- β-Al0.5In0.5GaO3/β-Al0.25Ga1.75O3 interface, coherently strained to (001)-oriented β-Al0.75In0.5Ga0.75O3: an ML model of a dielectric-dependent hybrid + spin-orbit coupling (remark: this method failed a lab check) conduction band step from the first layer to the second layer 0.11 eV
- Sr0.5Pb0.5HfO3/KNbO3 interface, coherently strained to (001)-oriented PbHf0.75Ti0.25O3: an ML model of a dielectric-dependent hybrid + spin-orbit coupling (remark: this method failed a lab check) conduction band step from the first layer to the second layer -2.10 eV
- β-AlIn0.5Ga0.5O3/β-Al0.5Ga1.5O3 interface, coherently strained to (010)-oriented β-Al1.25Ga0.75O3: an ML model of a dielectric-dependent hybrid + spin-orbit coupling (remark: this method failed a lab check) conduction band step from the first layer to the second layer 0.61 eV
- Sr0.5Pb0.5Zr0.75Ti0.25O3/PbHf0.25Ge0.75O3 on AgNbO3(001): an ML model of a dielectric-dependent hybrid + spin-orbit coupling (remark: this method failed a lab check) conduction band step from the first layer to the second layer -0.57 eV
- PbSnO3/PbHf0.5Ge0.5O3 on NdScO3(001): an ML model of a dielectric-dependent hybrid + spin-orbit coupling (remark: this method failed a lab check) conduction band step from the first layer to the second layer 0.35 eV
- La0.5Bi0.5ScO3/Ba0.5Pb0.5HfO3 on Sr0.5Pb0.5Hf0.75Ge0.25O3(001): an ML model of a dielectric-dependent hybrid + spin-orbit coupling (remark: this method failed a lab check) conduction band step from the first layer to the second layer 0.02 eV
- β-Al0.5In0.25Ga1.25O3/β-Al0.5Ga1.5O3 interface, coherently strained to (010)-oriented β-In0.5Ga1.5O3: an ML model of a dielectric-dependent hybrid + spin-orbit coupling (remark: this method failed a lab check) conduction band step from the first layer to the second layer 0.16 eV
- LaAl0.75Sc0.25O3/YLuO3 on LaGaO3(001): an ML model of a dielectric-dependent hybrid + spin-orbit coupling (remark: this method failed a lab check) conduction band step from the first layer to the second layer 0.73 eV
- La0.5Bi0.5ScO3/K0.5Na0.5SbO3 interface, coherently strained to (001)-oriented Ca0.5Pb0.5HfO3: an ML model of a dielectric-dependent hybrid + spin-orbit coupling (remark: this method failed a lab check) conduction band step from the first layer to the second layer -3.10 eV
- KTaO3/YAl0.5Sc0.5O3 interface, coherently strained to (001)-oriented SrTiO3: an ML model of a dielectric-dependent hybrid + spin-orbit coupling (remark: this method failed a lab check) conduction band step from the first layer to the second layer 3.09 eV
- NaTaO3/CaHf0.5Sn0.5O3 on LSAT(001): an ML model of a dielectric-dependent hybrid + spin-orbit coupling (remark: this method failed a lab check) conduction band step from the first layer to the second layer 2.30 eV
- PbHfO3/CaHfO3 interface, coherently strained to (001)-oriented PrScO3: an ML model of a dielectric-dependent hybrid + spin-orbit coupling (remark: this method failed a lab check) conduction band step from the first layer to the second layer 2.16 eV
- Ca0.5Pb0.5Zr0.75Sn0.25O3/KTa0.75Nb0.25O3 interface, coherently strained to (001)-oriented KTa0.5Nb0.5O3: an ML model of a dielectric-dependent hybrid + spin-orbit coupling (remark: this method failed a lab check) conduction band step from the first layer to the second layer -1.97 eV
- BaTiO3/Ba0.5Pb0.5Zr0.75Ti0.25O3 on SrSn0.5Ti0.5O3(001): an ML model of a dielectric-dependent hybrid + spin-orbit coupling (remark: this method failed a lab check) conduction band step from the first layer to the second layer 0.73 eV
- LaAl0.75Y0.25O3/K0.5Na0.5TaO3 on Sr0.5Pb0.5SnO3(001): an ML model of a dielectric-dependent hybrid + spin-orbit coupling (remark: this method failed a lab check) conduction band step from the first layer to the second layer -2.35 eV
- β-Al0.75Ga1.25O3/β-Al1.25Ga0.75O3 interface, coherently strained to (010)-oriented β-Al0.25In0.25Ga1.5O3: an ML model of a dielectric-dependent hybrid + spin-orbit coupling (remark: this method failed a lab check) conduction band step from the first layer to the second layer 0.50 eV